ML-r2SCAN+rVV10 gives InFeBSe<sub>5</sub> (P1, No. 1) a formation energy of -0.3 eV/atom.

ML-r2SCAN+rVV10 predicts that Mg<sub>2</sub>TaN<sub>2</sub> (R-3m, No. 166) has a shear modulus of 67 GPa.

ML-HSE06 + spin-orbit coupling predicts that the MgZnO (Mg fraction 0.375)/AlGaN (Al fraction 0.375) heterojunction grown on GaN(0001) (remark: this method failed a lab check) has a hole barrier from the first layer into the second of 0.0 eV.

ML-r²SCAN gives Ti4Mn3Al4FeIr4 (I-4m2) a bulk modulus of 190 GPa.